ML-r2SCAN+U+rVV10 predicts that MnYTlF6 [P-1] has a hole effective mass of 14.5 m₀.
ML-r²SCAN gives the Be2ZnO3 (110) surface [Imm2] an ionization energy of 6.57 eV.
ML-PBEsol+U predicts that Rh4CaSr7Se12F4 [P4/mmm] (remark: without LO-TO splitting) has a highest Γ-point phonon frequency of 337 cm-1.
ML-r²SCAN gives Mg12In3Te3Au2 [P-62m] an incompressibility of 48.2 GPa.
ML-r2SCAN+rVV10 gives a-(ZnO)0.5(TeO2)0.364(Ta2O5)0.136 (remark: a learned potential made the glass) a formation energy of -1.93 eV per atom.
ML-r2SCAN+rVV10 predicts that BiCl3 (2L) (remark: this method failed a lab check) has a separation energy per unit area of 0.192 J m⁻².
ML-r²SCAN predicts that Sn3RhSr [I4mm] (remark: without LO-TO splitting) has a highest Γ-point phonon frequency of 198 cm-1.
ML-r²SCAN gives Mg3Cu3SiNi9 [P3m1] a modulus of rigidity (G) of 66 GPa.
ML-r2SCAN+rVV10 with HSE06 band edges predicts that the H_i defect in In4CdAs4S [R3m] (remark: further charges may be stable) has a charge-state transition level (1+/0) referenced to the VBM of 0.46 eV.
ML-r2SCAN+rVV10 gives Fm-3m La(100) on Fm-3m Al(100) (remark: this method failed a lab check) a work of separation per unit area of 2.19 J m⁻².
ML-r2SCAN+rVV10 with HSE06 band edges gives Im-3m K(110) on Fm-3m SnF3(110) (remark: this method failed a lab check) a φBn of 0.50 eV.
ML-r²SCAN predicts that the Hg6GeSi2Se12 (001) surface [I-42m] has a surface energy per unit area of 0.21 J m⁻².
ML-r²SCAN predicts that a Ta3V gate electrode on amorphous SiO2 (remark: a learned potential made the glass) has a work per unit area to separate the interface without relaxation of 2.53 J m⁻².
ML-r²SCAN predicts that La2Pd4AlGe3 [P-4m2] has a free-carrier plasma frequency of 4.27 eV.
ML-r²SCAN predicts that double perovskite PtMgLa2O6 has a hole effective mass of 2.57 m₀.
ML-r²SCAN gives Zn6Sr5In [Cmmm] a free-carrier plasma frequency of 4.20 eV.